Machine-learning estimates for materials that may not exist.

Formula; Space group; Case; Theory; Remark; Result
NaY2Au4; I4/mmm, no. 139; (001) facet; ML-DFT (r2SCAN); -; γ_surf 0.53 J/m²
CaZrPd2O7; C2, no. 5; -; ML-r2SCAN+rVV10; -; bulk elastic modulus 147 GPa
Sr6CdHg5S11; Pa-3, no. 205; evaluated at temperature T = 300 K; ML-DFT (r2SCAN); -; phonon thermal conductivity of the isotopically pure crystal 0.67 W/mK
RbF2; I4/mmm; (001) surface, from the bulk band edges; ML-DFT (r2SCAN); -; E_vac − E_VBM 7.08 eV
osmium (0001)/calcium molybdate (001) (scheelite structure); -; -; ML-r2SCAN+rVV10 with HSE06 band edges; -; n-type SBH 0.90 eV
BaYNaHf2N5; P63mc; (0001) surface; ML-DFT (r2SCAN); -; γ_surf 0.76 J/m²
Fr3Cs3Te2S; P-3; -; ML-HSE06 with spin-orbit coupling where it matters, averaged at 300 K, over all directions; -; direction-averaged hole mass from HSE06 3.4 m_e
Si1−xGex (x = 0.75)/Si1−xGex (x = 0.4375) on a (001) Si substrate; -; -; ML-HSE06 + spin-orbit coupling; this method failed a lab check; conduction band discontinuity ΔEc (positive if higher in Si0.5625Ge0.4375) -0.12 eV
Cs3MgI5; I4/mcm, no. 140; -; ML-r2SCAN and r2SCAN+rVV10; -; static relative permittivity 6.44
La in W at 500 K; -; -; ML-DFT (r2SCAN); -; GB segregation free energy -2.69 eV
Ir3Ta on top of alumina; -; -; ML-DFT (r2SCAN); a learned potential made the glass; unrelaxed Wad 2.04 J/m²
Cd24ZnMg7O32; Cm, no. 8; -; ML-hybrid DFT (HSE06); -; ΔEf -1.40 eV atom⁻¹
amorphous Ga15Ge8Se68S9; -; -; ML-r2SCAN+D3; a learned potential made the glass; ΔEf -0.22 eV atom⁻¹
InxGa1−xN (x = 0.125)/AlxGa1−xN (x = 0.125) on a (0001) ZnO substrate; -; -; ML-HSE06 + spin-orbit coupling; this method failed a lab check; conduction band discontinuity ΔEc (positive if higher in Al0.125Ga0.875N) 0.44 eV
USiI; C2/m, no. 12; (001) facet; ML-r2SCAN+rVV10; -; γ_surf 0.14 J/m²
Pd5InBi; P4/mmm, no. 123; -; ML-hybrid DFT (HSE06); -; predicted Eg 0.00 eV
Hf4GeAlC2; P-6m2, no. 187; -; ML-DFT (r2SCAN); -; bulk elastic modulus 156 GPa
GdAl35N36; P3m1, no. 156; -; ML-DFT (r2SCAN); -; me* 0.56 m_e
Hg2AlAsTe2; Cmc2_1, no. 36; -; ML-DFT (r2SCAN); -; high-frequency dielectric constant ε∞ (r2SCAN) 11.9
Pt; Fm-3m; dilute Si solute; ML-DFT (r2SCAN); -; impurity solution energy relative to its pure element -1.40 eV
Ba2CBi; Cc; at 300 K; ML-DFT (r2SCAN); -; phonon thermal conductivity of the isotopically pure crystal 0.85 W/mK
Pd2AgAu; R3m, no. 160; -; ML-DFT (r2SCAN); -; Drude plasma frequency 5.85 eV
trigonal Mg4Ta2O9 (0001)/tetragonal Mg2NF (101); -; -; ML-r2SCAN+rVV10; this method failed a lab check; work of separation 1.58 J/m²
Ti6Ga3Ir2Ru; P63/mmc; -; ML-r2SCAN, quasi-harmonic to first order; -; αV/3 at 300 K (r2SCAN) 8.8 10⁻⁶/K
Ni29Ir2O32; Cm, no. 8; -; ML-r2SCAN+U and HSE06; -; high-frequency dielectric constant ε∞ 5.31
lead zirconate/lead metastannate on a (001) BaTiO3 substrate; -; -; an ML model of a dielectric-dependent hybrid + spin-orbit coupling; this method failed a lab check; conduction band discontinuity ΔEc (positive if higher in PbSnO3) -0.42 eV
Cu(H) alloy at 700 K; -; -; ML-DFT (r2SCAN); -; GB segregation free energy -0.20 eV
amorphous tantalum aluminum oxide (Al/(Ta+Al) = 0.18); -; -; ML-r2SCAN+rVV10; a learned potential made the glass; energy of formation -3.05 eV atom⁻¹
K2HgO2; I4/mmm; interstitial O; ML-hybrid DFT (HSE06); further charges may be stable; transition level ε(0/-) measured from the VBM 2.17 eV
Cu2TiS3; P2_1/m, no. 11; -; ML-r2SCAN+rVV10; -; predicted Eg 0.33 eV
PbBi2Te4; R-3m, no. 166; neutral bismuth vacancy defect (v_Bi), Bi-rich chemical potentials; ML-DFT (r2SCAN); -; ΔEf 2.30 eV
zinc telluride/InAs1−xPx (x = 0.1875) on a (001) InP substrate; -; -; ML-HSE06 + spin-orbit coupling; this method failed a lab check; conduction band discontinuity ΔEc (positive if higher in InAs0.8125P0.1875) -1.50 eV